Estimated by a model fitted to DFT

NiAl(110)/ZrGe(001) stack
functional: estimated r2SCAN+rVV10
ideal work of separation: 2.3 J/m²

Sc2C(01-11)/Pb(100) stack
functional: estimated r2SCAN+rVV10
ideal work of separation: 1.4 J/m²

I41/amd YSi2(001) on P63/mmc Pt2B(0001)
functional: estimated r2SCAN+rVV10
ideal work of separation: 3.4 J/m²

P42/mnm V8N(110) on F-43m CdS(110)
functional: estimated r2SCAN+rVV10
remark: this method failed a lab check: work of separation
ideal work of separation: 2.6 J/m²

Sc3InN(100)/Cu3Sn(021) stack
functional: estimated r2SCAN+rVV10
ideal work of separation: 2.5 J/m²

Pd(001) on Nb2O5(110) (B-type pentoxide structure)
functional: estimated r2SCAN+rVV10
remark: this method failed a lab check: a work of adhesion's change between two substrates
ideal work of separation: 1.2 J/m²

TlInSe2(110)/LaSeF(10-12) stack
functional: estimated r2SCAN+rVV10
ideal work of separation: 0.9 J/m²

P63/mmc Ta4AlC3(0001) on Fm-3m CaTe(100)
functional: estimated r2SCAN+rVV10
remark: this method failed a lab check: work of separation
ideal work of separation: 1.3 J/m²

Fd-3m YPt2(111) on Fm-3m Pd(110)
functional: estimated r2SCAN+rVV10
ideal work of separation: 4.4 J/m²

W5Si3(101)/HfMo2(111) stack
functional: estimated r2SCAN+rVV10
ideal work of separation: 5.3 J/m²

Fm-3m Au(110) on P4/nmm AgLaOS(102)
functional: estimated r2SCAN+rVV10
remark: this method failed a lab check: work of separation
ideal work of separation: 1.3 J/m²

NiAl(110) on ZnGa2O4(001) (spinel structure)
functional: estimated r2SCAN+rVV10
remark: this method failed a lab check: a work of adhesion's change between two substrates
ideal work of separation: 1.2 J/m²

Tm2O2S(0001)/BP(100) stack
functional: estimated r2SCAN+rVV10
ideal work of separation: 2.2 J/m²

RbHoO2(10-14)/TiO2(101) (I4_1/amd) stack
functional: estimated r2SCAN+rVV10
ideal work of separation: 1 J/m²

R-3m As(0001) on F-43m ErAuSn(110)
functional: estimated r2SCAN+rVV10
remark: this method failed a lab check: work of separation
ideal work of separation: 1.3 J/m²

Ti3AlC(100)/BaSnO3(100) stack
functional: estimated r2SCAN+rVV10
remark: this method failed a lab check: work of separation
ideal work of separation: 3.7 J/m²